Estimated by a model fitted to DFT

## bixbyite In2O3 [Ia-3], zirconium atom occupying an indium site beside copper at an indium site
ML-estimated HSE06 results
remark: shallow levels aren't counted
+2/+1 ionization level above the VBM: 0.15 eV

## Si2N2O [Cmc21], empty N lattice site with substitutional Sb on the Si site as its nearest neighbour
ML-predicted HSE06 results
neutral-state association energy: 4.69 eV

## polar orthorhombic HfO2 [Pca21], W on Hf's site next to interstitial K
ML-HSE06 results
binding energy (positive if they attract) (W_Hf(-1) + K_i(+1) → W_Hf–K_i(0)): 0.54 eV

## SnO2, I on the O site paired with a O vacancy with charge +1, rutile
ML-predicted r2SCAN results
migration enthalpy: 3.2 eV

## bixbyite Sc2O3, Ga at a Sc site next to a Na_i interstitial
estimated HSE06 results
remark: shallow levels aren't counted
E(+1/-1) − E_VBM: 4.9 eV

## GaP [F-43m], interstitial Au diffusion, zinc-blende, charge +1
estimated r2SCAN results
migration enthalpy: 0.52 eV

## alpha-Al2O3, C on O's site next to interstitial F
estimated HSE06 results
binding energy (positive if they attract) (C_O(+4) + F_i(+1) → C_O–F_i(+5)): 4.03 eV

## hafnon, HfSiO4, Al_Hf-La_Si complex
ML-HSE06 results
binding energy (positive if they attract) (between neutral defects): 1.97 eV

## α-quartz SiO2, +3 state of vacancy-assisted P on O sites (with V_O)
surrogate HSE06 results
kinetic barrier to long-range diffusion: 3.55 eV

## zinc-blende ZnTe, W on the Zn site paired with a Zn vacancy [-1]
surrogate r2SCAN results
rate-limiting migration barrier: 1.68 eV

## wurtzite AlN, vacant N site as a nearest neighbour of As at a site normally held by N
surrogate HSE06 results
remark: shallow levels aren't counted
-1/-2 thermodynamic level (from VBM): 5.37 eV

## Hf0.5Zr0.5O2 in hafnia's polar orthorhombic form, with Hf and Zr in alternate (001) planes, S_O-Y_Hf pair
estimated HSE06 results
remark: shallow levels aren't counted
+5/+3 thermodynamic level below the CBM: 4.35 eV

## monoclinic ZrO2, nearest-neighbour pair of one N atom in place of a host O atom and C occupying one Zr site
surrogate HSE06 results
remark: shallow levels aren't counted
transition level above valence band (+7/+5): 0.38 eV

## AlAs [F-43m], W_Al with a neighbouring V_Al in charge state -2, zinc-blende
surrogate HSE06 results
long-range migration barrier: 2.31 eV

## wurtzite ZnO, complex of a single H interstitial and a single Ge atom replacing Zn at nearest-neighbour separation
ML-estimated HSE06 results
remark: shallow levels aren't counted
location of ε(+3/+1) above the valence band edge: 1.65 eV

## silicon, bismuth atom occupying a silicon site next to a Fe_i interstitial
ML-HSE06 results
remark: shallow levels aren't counted
(+1/0) level measured from the valence band maximum: 1.05 eV

## cuprite Cu2O, diffusing Ag interstitials, q = +1
ML-predicted HSE06 results
migration enthalpy: 0.26 eV

## β-Si3N4, nearest-neighbour pair of Li substituting for Si and a single Sn atom replacing Si
surrogate HSE06 results
binding energy (positive if they attract) (Li_Si(0) + Sn_Si(0) → Li_Si–Sn_Si(0)): 0.42 eV

## hexagonal GeO2, oxygen vacancy beside sulfur at an oxygen site
estimated HSE06 results
equilibrium binding energy at the host's own trapped hole's level: -1.78 eV

## C [Fd-3m], migration of interstitial silicon, diamond-cubic, charge -2
ML-estimated r2SCAN results
migration barrier: 4.41 eV

## 3C-SiC [F-43m], Pt occupying one C site next to an interstitial Cu atom
ML-estimated HSE06 results
binding energy (positive if they attract) (Pt_C(+1) + Cu_i(+1) → Pt_C–Cu_i(+2)): 0.23 eV

## zinc-blende InP, vacancy of In next to interstitial Mn
ML-estimated HSE06 results
remark: shallow levels aren't counted
transition level above valence band (+1/0): 0.1 eV

## rock-salt MgO, S_O substitutional defect and one Zr atom in place of a host Mg atom on neighbouring sites
ML-estimated HSE06 results
energy released by the reaction S_O(0) + Zr_Mg(+2) → S_O–Zr_Mg(+2): 0.11 eV

## ZrSiO4 [I41/amd], Ti_Zr-Na_i complex
ML-HSE06 results
binding energy (positive if they attract) (Ti_Zr(-1) + Na_i(+1) → Ti_Zr–Na_i(0)): 0.84 eV